an ML model of a dielectric-dependent hybrid + spin-orbit coupling gives the La₀.₅Bi₀.₅Al₀.₇₅Sc₀.₂₅O₃/sodium niobate heterojunction, pseudomorphic on SrTiO₃(001) (remark: this method failed a lab check) a VBO (La₀.₅Bi₀.₅Al₀.₇₅Sc₀.₂₅O₃ − NaNbO₃) of 0.4 eV.
an ML model of a dielectric-dependent hybrid + spin-orbit coupling gives Y0.5Bi0.5ScO3/PbHf0.5Ti0.5O3 on Ba0.5Sr0.5Zr0.25Ti0.75O3(001) (remark: this method failed a lab check) a VBO (Y₀.₅Bi₀.₅ScO₃ − PbHf₀.₅Ti₀.₅O₃) of 0.0 eV.
an ML model of a dielectric-dependent hybrid + spin-orbit coupling gives Ba0.5Ca0.5TiO3/K0.5Na0.5SbO3 on La0.5Y0.5Ga0.25Sc0.75O3(001) (remark: this method failed a lab check) a VBO (Ba₀.₅Ca₀.₅TiO₃ − K₀.₅Na₀.₅SbO₃) of 0.7 eV.
an ML model of a dielectric-dependent hybrid + spin-orbit coupling gives PbTiO3/KNbO3 on CaTiO3(001) (remark: this method failed a lab check) a VBO (PbTiO₃ − KNbO₃) of 1.4 eV.
an ML model of a dielectric-dependent hybrid + spin-orbit coupling gives the BaHf₀.₇₅Ti₀.₂₅O₃/strontium hafnate heterojunction, pseudomorphic on K₀.₅Na₀.₅NbO₃(001) (remark: this method failed a lab check) a VBO (BaHf₀.₇₅Ti₀.₂₅O₃ − SrHfO₃) of 0.2 eV.
an ML model of a dielectric-dependent hybrid + spin-orbit coupling predicts that SrZrO3/PbTiO3 on GdScO3(001) (remark: this method failed a lab check) has a VBO (SrZrO₃ − PbTiO₃) of -1.6 eV.
an ML model of a dielectric-dependent hybrid + spin-orbit coupling predicts that the Ca₀.₅Pb₀.₅ZrO₃/Ba₀.₅Sr₀.₅Zr₀.₇₅Hf₀.₂₅O₃ heterojunction, pseudomorphic on BiScO₃(001) (remark: this method failed a lab check) has a VBO (Ca₀.₅Pb₀.₅ZrO₃ − Ba₀.₅Sr₀.₅Zr₀.₇₅Hf₀.₂₅O₃) of 1.5 eV.
an ML model of a dielectric-dependent hybrid + spin-orbit coupling predicts that β-Al1.25Ga0.75O3/β-Al1.25In0.5Ga0.25O3 on β-Ga2O3(001) (remark: this method failed a lab check) has a VBO (β-Al₁.₂₅Ga₀.₇₅O₃ − β-Al₁.₂₅In₀.₅Ga₀.₂₅O₃) of -0.1 eV.
an ML model of a dielectric-dependent hybrid + spin-orbit coupling gives the potassium niobate/KTa₀.₂₅Nb₀.₇₅O₃ heterojunction, pseudomorphic on BaSn₀.₇₅Ti₀.₂₅O₃(001) (remark: this method failed a lab check) a VBO (KNbO₃ − KTa₀.₂₅Nb₀.₇₅O₃) of 0.1 eV.
an ML model of a dielectric-dependent hybrid + spin-orbit coupling predicts that the β-(Al₀.₆₂₅Ga₀.₃₇₅)₂O₃/β-Al₀.₇₅In₀.₅Ga₀.₇₅O₃ heterojunction, pseudomorphic on β-Al₀.₂₅Ga₁.₇₅O₃(−201) (remark: this method failed a lab check) has a VBO (β-Al₁.₂₅Ga₀.₇₅O₃ − β-Al₀.₇₅In₀.₅Ga₀.₇₅O₃) of -0.6 eV.
an ML model of a dielectric-dependent hybrid + spin-orbit coupling gives the SrZr₀.₇₅Sn₀.₂₅O₃/PbZr₀.₂₅Sn₀.₇₅O₃ heterojunction, pseudomorphic on SrTiO₃(001) (remark: this method failed a lab check) a VBO (SrZr₀.₇₅Sn₀.₂₅O₃ − PbZr₀.₂₅Sn₀.₇₅O₃) of -1.1 eV.
an ML model of a dielectric-dependent hybrid + spin-orbit coupling predicts that the PbHf₀.₅Sn₀.₅O₃/YGaO₃ heterojunction, pseudomorphic on PbHfO₃(001) (remark: this method failed a lab check) has a VBO (PbHf₀.₅Sn₀.₅O₃ − YGaO₃) of 0.6 eV.
an ML model of a dielectric-dependent hybrid + spin-orbit coupling predicts that the β-Al₁.₂₅In₀.₂₅Ga₀.₅O₃/β-(Al₀.₃₇₅Ga₀.₆₂₅)₂O₃ heterojunction, pseudomorphic on β-Al₀.₅Ga₁.₅O₃(001) (remark: this method failed a lab check) has a VBO (β-Al₁.₂₅In₀.₂₅Ga₀.₅O₃ − β-Al₀.₇₅Ga₁.₂₅O₃) of -0.1 eV.
an ML model of a dielectric-dependent hybrid + spin-orbit coupling gives PbZrO3/PbZr0.5Ti0.5O3 on CaZr0.5Ge0.5O3(001) (remark: this method failed a lab check) a VBO (PbZrO₃ − PbZr₀.₅Ti₀.₅O₃) of 0.0 eV.
an ML model of a dielectric-dependent hybrid + spin-orbit coupling predicts that the β-(Al₀.₇₅Ga₀.₂₅)₂O₃/β-Ga₂O₃ heterojunction, pseudomorphic on β-In₀.₅Ga₁.₅O₃(−201) (remark: this method failed a lab check) has a VBO (β-Al₁.₅Ga₀.₅O₃ − β-Ga₂O₃) of -0.3 eV.
an ML model of a dielectric-dependent hybrid + spin-orbit coupling gives LaLuO3/PbTiO3 on KTaO3(001) (remark: this method failed a lab check) a VBO (LaLuO₃ − PbTiO₃) of -0.7 eV.
an ML model of a dielectric-dependent hybrid + spin-orbit coupling gives the lead titanate/Ba₀.₅Sr₀.₅Zr₀.₂₅Ti₀.₇₅O₃ heterojunction, pseudomorphic on KTa₀.₇₅Nb₀.₂₅O₃(001) (remark: this method failed a lab check) a VBO (PbTiO₃ − Ba₀.₅Sr₀.₅Zr₀.₂₅Ti₀.₇₅O₃) of 1.0 eV.
an ML model of a dielectric-dependent hybrid + spin-orbit coupling gives the β-AlIn₀.₂₅Ga₀.₇₅O₃/β-Al₁.₅In₀.₂₅Ga₀.₂₅O₃ heterojunction, pseudomorphic on β-Ga₂O₃(010) (remark: this method failed a lab check) a VBO (β-AlIn₀.₂₅Ga₀.₇₅O₃ − β-Al₁.₅In₀.₂₅Ga₀.₂₅O₃) of 0.1 eV.
an ML model of a dielectric-dependent hybrid + spin-orbit coupling predicts that AgTa0.75Nb0.25O3/SrGeO3 on LaAlO3(001) (remark: this method failed a lab check) has a VBO (AgTa₀.₇₅Nb₀.₂₅O₃ − SrGeO₃) of 0.9 eV.
an ML model of a dielectric-dependent hybrid + spin-orbit coupling predicts that LaAlO3/NaTaO3 on LSAT(001) (remark: this method failed a lab check) has a VBO (LaAlO₃ − NaTaO₃) of 0.4 eV.
an ML model of a dielectric-dependent hybrid + spin-orbit coupling gives the lanthanum gallate/lanthanum scandate heterojunction, pseudomorphic on LaScO₃(001) (remark: this method failed a lab check) a VBO (LaGaO₃ − LaScO₃) of 0.1 eV.
an ML model of a dielectric-dependent hybrid + spin-orbit coupling gives the CaZr₀.₅Sn₀.₅O₃/PbZr₀.₇₅Hf₀.₂₅O₃ heterojunction, pseudomorphic on LaInO₃(001) (remark: this method failed a lab check) a VBO (CaZr₀.₅Sn₀.₅O₃ − PbZr₀.₇₅Hf₀.₂₅O₃) of -1.4 eV.
an ML model of a dielectric-dependent hybrid + spin-orbit coupling predicts that the β-Ga₂O₃/β-AlGaO₃ heterojunction, pseudomorphic on β-Al₁.₂₅In₀.₅Ga₀.₂₅O₃(−201) (remark: this method failed a lab check) has a VBO (β-Ga₂O₃ − β-AlGaO₃) of 0.2 eV.
an ML model of a dielectric-dependent hybrid + spin-orbit coupling gives the Sr₀.₅Pb₀.₅Zr₀.₇₅Ti₀.₂₅O₃/bismuth scandate heterojunction, pseudomorphic on SrSnO₃(001) (remark: this method failed a lab check) a VBO (Sr₀.₅Pb₀.₅Zr₀.₇₅Ti₀.₂₅O₃ − BiScO₃) of 0.1 eV.
an ML model of a dielectric-dependent hybrid + spin-orbit coupling gives the BaZr₀.₇₅Hf₀.₂₅O₃/lanthanum indate heterojunction, pseudomorphic on Sr₀.₅Pb₀.₅HfO₃(001) (remark: this method failed a lab check) a VBO (BaZr₀.₇₅Hf₀.₂₅O₃ − LaInO₃) of -0.5 eV.
an ML model of a dielectric-dependent hybrid + spin-orbit coupling predicts that the bismuth scandate/Ca₀.₅Pb₀.₅Zr₀.₅Hf₀.₅O₃ heterojunction, pseudomorphic on LaScO₃(001) (remark: this method failed a lab check) has a VBO (BiScO₃ − Ca₀.₅Pb₀.₅Zr₀.₅Hf₀.₅O₃) of -0.2 eV.
an ML model of a dielectric-dependent hybrid + spin-orbit coupling gives the β-(Al₀.₃₇₅Ga₀.₆₂₅)₂O₃/β-(Al₀.₇₅In₀.₂₅)₂O₃ heterojunction, pseudomorphic on β-Ga₂O₃(−201) (remark: this method failed a lab check) a VBO (β-Al₀.₇₅Ga₁.₂₅O₃ − β-Al₁.₅In₀.₅O₃) of -0.1 eV.
an ML model of a dielectric-dependent hybrid + spin-orbit coupling gives NaTa0.25Sb0.75O3/CaSnO3 on NdScO3(001) (remark: this method failed a lab check) a VBO (NaTa₀.₂₅Sb₀.₇₅O₃ − CaSnO₃) of 0.2 eV.
an ML model of a dielectric-dependent hybrid + spin-orbit coupling predicts that the β-Al₀.₅In₀.₂₅Ga₁.₂₅O₃/β-(Al₀.₃₇₅Ga₀.₆₂₅)₂O₃ heterojunction, pseudomorphic on β-In₀.₂₅Ga₁.₇₅O₃(−201) (remark: this method failed a lab check) has a VBO (β-Al₀.₅In₀.₂₅Ga₁.₂₅O₃ − β-Al₀.₇₅Ga₁.₂₅O₃) of 0.2 eV.
an ML model of a dielectric-dependent hybrid + spin-orbit coupling predicts that the sodium antimonate/Y₀.₅Bi₀.₅ScO₃ heterojunction, pseudomorphic on KTaO₃(001) (remark: this method failed a lab check) has a VBO (NaSbO₃ − Y₀.₅Bi₀.₅ScO₃) of -1.5 eV.
an ML model of a dielectric-dependent hybrid + spin-orbit coupling gives β-Al1.25Ga0.75O3/β-Al0.5Ga1.5O3 on β-Ga2O3(001) (remark: this method failed a lab check) a VBO (β-Al₁.₂₅Ga₀.₇₅O₃ − β-Al₀.₅Ga₁.₅O₃) of -0.2 eV.
an ML model of a dielectric-dependent hybrid + spin-orbit coupling gives the SrSn₀.₅Ti₀.₅O₃/Ba₀.₅Pb₀.₅TiO₃ heterojunction, pseudomorphic on KTaO₃(001) (remark: this method failed a lab check) a VBO (SrSn₀.₅Ti₀.₅O₃ − Ba₀.₅Pb₀.₅TiO₃) of -1.2 eV.